According to ML-r2SCAN+rVV10, TiSi2(010) (Cmcm) on monoclinic Zn2V2O7(021) (remark: this method failed a lab check) has a work per unit area to separate the interface into two free surfaces of 2.24 J/m^2. According to ML-r2SCAN+rVV10 with HSE06 band edges, 1L BiOBr supported on HfN(100) (remark: this method failed a lab check) has an Ec − EF at the interface of -0.89 eV.